Estimated by a model fitted to DFT

{"compound": "Si2N2O", "space_group": "Cmc21", "system": "0 state of interstitial Sn atoms, orthorhombic", "method": "ML-HSE06", "activation energy for migration [eV]": 0.79}
{"compound": "Al2O3", "space_group": "C2/m", "system": "migration of interstitial Mo, θ-phase, charge +1", "method": "ML-predicted r2SCAN", "long-range migration barrier [eV]": 0.54}
{"compound": "fluorite CaF2", "system": "mobile interstitial La carrying total charge +3", "method": "estimated r2SCAN", "migration energy [eV]": 3.03}
{"compound": "zinc-blende GaAs", "system": "Nb substituting Ga and migrating via a Ga vacancy with charge -1", "method": "estimated HSE06", "migration barrier [eV]": 2.17}
{"compound": "InGaAs2", "space_group": "P-4m2", "system": "Zn on interstitial sites in the 0 charge state, ordered zinc-blende", "method": "ML-predicted HSE06", "rate-limiting migration barrier [eV]": 0.59}
{"compound": "fcc Rh", "system": "P_Rh-V_Rh pair", "method": "ML-predicted r2SCAN", "kinetic barrier to long-range diffusion [eV]": 1.26}
{"compound": "SiC", "system": "P atom at an interstitial site carrying total charge +1, 4H", "method": "estimated r2SCAN", "migration energy [eV]": 1.58}
{"compound": "TiO2", "system": "P_Ti–V_Ti complex in the -3 charge state, rutile", "method": "ML-predicted r2SCAN", "migration barrier [eV]": 1.95}
{"compound": "HfO2", "system": "C substituting O and migrating via a O vacancy in charge state -2, monoclinic", "method": "ML-estimated HSE06", "migration barrier [eV]": 3.41}
{"compound": "NiSi", "space_group": "Pnma", "system": "Ga hopping via vacancies, orthorhombic, on Si's site, paired with a vacancy of Si", "method": "ML-r2SCAN", "migration enthalpy [eV]": 1.59}
{"compound": "zinc-blende GaP", "system": "+1 state of Br atom at an interstitial site", "method": "ML-HSE06", "migration enthalpy [eV]": 1.31}
{"compound": "ZnSe", "space_group": "F-43m", "system": "migration of interstitial P, zinc-blende, charge 0", "method": "surrogate HSE06", "migration barrier [eV]": 0.77}
{"compound": "InGaZnO4", "space_group": "P2/m", "system": "Fe_i, q = +4, ordered crystalline", "method": "surrogate r2SCAN", "migration energy [eV]": 1.46}
{"compound": "Si", "system": "+1 state of the Y_Si-V_Si pair, diamond-cubic", "method": "surrogate r2SCAN", "diffusion barrier [eV]": 2.26}
{"compound": "BN", "space_group": "F-43m", "system": "vacancy-mediated I diffusion, zinc-blende, on N's site, paired with a vacancy of N, charge +3", "method": "ML-predicted r2SCAN", "long-range migration barrier [eV]": 7.25}
{"compound": "LiTaO3", "space_group": "R3c", "system": "Ga_int carrying total charge +3, rhombohedral", "method": "ML-r2SCAN", "kinetic barrier to long-range diffusion [eV]": 1.95}
{"compound": "Sc2O3", "system": "diffusing Br interstitials with charge +1, bixbyite", "method": "ML-estimated HSE06", "activation energy for migration [eV]": 1.67}
{"compound": "Si3N4", "system": "Sc(i) with charge +1, β-phase", "method": "estimated r2SCAN", "migration barrier [eV]": 0.4}
{"compound": "ZnO", "space_group": "P63mc", "system": "interstitial N atom [-1], wurtzite", "method": "ML-predicted HSE06", "kinetic barrier to long-range diffusion [eV]": 1.71}
{"compound": "C", "space_group": "Fd-3m", "system": "migration of interstitial Be, diamond-cubic, charge 0", "method": "ML-predicted HSE06", "migration barrier [eV]": 1.34}
{"compound": "CdTe", "system": "+2 state of O substituting Te and migrating via a Te vacancy, zinc-blende", "method": "estimated r2SCAN", "kinetic barrier to long-range diffusion [eV]": 1.24}
{"compound": "AlAs", "system": "vacancy-mediated Cl_As (V_As partner) carrying total charge -1, zinc-blende", "method": "ML-r2SCAN", "migration barrier [eV]": 2.7}
{"compound": "zinc-blende ZnTe", "system": "Zn-site Nb with an adjacent Zn vacancy carrying total charge +1", "method": "ML-predicted r2SCAN", "migration barrier [eV]": 1.57}
{"compound": "Y2O3", "space_group": "Ia-3", "system": "Cd migration by the vacancy mechanism, bixbyite, on Y's site, paired with a vacancy of Y, charge -4", "method": "ML-predicted r2SCAN", "migration barrier [eV]": 2.34}
{"compound": "Y3Al5O12", "space_group": "Ia-3d", "system": "Hf migration by the interstitial mechanism, garnet, charge +4", "method": "ML-predicted HSE06", "hopping barrier for long-range diffusion [eV]": 1.63}
{"compound": "rock-salt MgO", "system": "As_O + V_O complex with charge -1", "method": "ML-predicted r2SCAN", "rate-limiting migration barrier [eV]": 4.71}
{"compound": "BAs", "system": "-1 state of Au interstitial, zinc-blende", "method": "ML-estimated HSE06", "activation energy for migration [eV]": 1.27}
{"compound": "Ge", "system": "diffusing Hf interstitials, q = +2, diamond-cubic", "method": "ML-predicted r2SCAN", "migration enthalpy [eV]": 1.53}